Task: estimate the ML-DD-r2SCANH with spin-orbit coupling result for GaBi2SO4 in Pbca.
Answer: excess of the least direct gap over the band gap by DD-r2SCANH 0.071 eV

Task: estimate the ML-DD-r2SCANH result for Al2ZnNiO5 in Cc.
Answer: excess of the least direct gap over the band gap by DD-r2SCANH 0.043 eV

Q: What does ML-DD-r2SCANH with spin-orbit coupling give for Ca4SnSe2S3 in R-3m?
A: The excess of the least direct gap over the band gap by DD-r2SCANH is 0.283 eV.

Task: estimate the ML-DD-r2SCANH with spin-orbit coupling result for Be2Zn4Sb3N9 in R-3.
Answer: excess of the least direct gap over the band gap by DD-r2SCANH 0.004 eV

Task: estimate the ML-DD-r2SCANH result for NaTbO2 in R-3m (remark: 4f levels left out).
Answer: excess of the least direct gap over the band gap by DD-r2SCANH 0.036 eV

Task: estimate the ML-DD-r2SCANH with spin-orbit coupling result for K3AuTe in Pm-3m.
Answer: excess of the least direct gap over the band gap by DD-r2SCANH 0.087 eV

Q: What does ML-DD-r2SCANH with spin-orbit coupling give for Ba2PBr in R-3m?
A: The excess of the least direct gap over the band gap by DD-r2SCANH is 0.012 eV.

Q: What does ML-DD-r2SCANH with spin-orbit coupling give for Rh3F8 in C2/m?
A: The excess of the least direct gap over the band gap by DD-r2SCANH is 0.043 eV.

Q: What does ML-DD-r2SCANH with spin-orbit coupling give for K3AgO in Pm-3m?
A: The excess of the least direct gap over the band gap by DD-r2SCANH is 0.020 eV.

Task: estimate the ML-DD-r2SCANH with spin-orbit coupling result for KGe3As3 in Pnma.
Answer: excess of the least direct gap over the band gap by DD-r2SCANH 0.069 eV

Q: What does ML-DD-r2SCANH with spin-orbit coupling give for PtC8S4Br12 in P3m1?
A: The excess of the least direct gap over the band gap by DD-r2SCANH is 0.037 eV.

Q: What does ML-DD-r2SCANH with spin-orbit coupling give for Ga6AsSb5 in C2?
A: The excess of the least direct gap over the band gap by DD-r2SCANH is 0.002 eV.

Task: estimate the ML-DD-r2SCANH with spin-orbit coupling result for Cs6K4Sc5Re5N20 in P-1.
Answer: excess of the least direct gap over the band gap by DD-r2SCANH 0.035 eV

Q: What does ML-DD-r2SCANH with spin-orbit coupling give for Si3Ge13Se3S18 in C2/m?
A: The excess of the least direct gap over the band gap by DD-r2SCANH is 0.064 eV.

Task: estimate the ML-DD-r2SCANH with spin-orbit coupling result for Sr2MgSe3 in Cmc21.
Answer: excess of the least direct gap over the band gap by DD-r2SCANH 0.013 eV

Task: estimate the ML-DD-r2SCANH result for CoGaO3 in R-3c.
Answer: excess of the least direct gap over the band gap by DD-r2SCANH 0.062 eV

Task: estimate the ML-DD-r2SCANH with spin-orbit coupling result for Ba7Si4Cl28 in P-1.
Answer: excess of the least direct gap over the band gap by DD-r2SCANH 0.014 eV

Q: What does ML-DD-r2SCANH with spin-orbit coupling give for Nb2NiN2O5F7 in P2/c?
A: The excess of the least direct gap over the band gap by DD-r2SCANH is 0.010 eV.

Task: estimate the ML-DD-r2SCANH with spin-orbit coupling result for Li2RaP2 in I4/mmm.
Answer: excess of the least direct gap over the band gap by DD-r2SCANH 0.189 eV

Q: What does ML-DD-r2SCANH with spin-orbit coupling give for Ra2TeO3 in Pban?
A: The excess of the least direct gap over the band gap by DD-r2SCANH is 0.034 eV.

Q: What does ML-DD-r2SCANH with spin-orbit coupling give for Ca3SbBr3 in I4132?
A: The excess of the least direct gap over the band gap by DD-r2SCANH is 0.000 eV.

Q: What does ML-DD-r2SCANH with spin-orbit coupling give for AgBiSeO5 in P-1?
A: The excess of the least direct gap over the band gap by DD-r2SCANH is 0.086 eV.

Task: estimate the ML-DD-r2SCANH with spin-orbit coupling result for BaMgGeS4 in Fdd2.
Answer: excess of the least direct gap over the band gap by DD-r2SCANH 0.053 eV

Q: What does ML-DD-r2SCANH with spin-orbit coupling give for Bi4MgO8 in P-1?
A: The excess of the least direct gap over the band gap by DD-r2SCANH is 0.163 eV.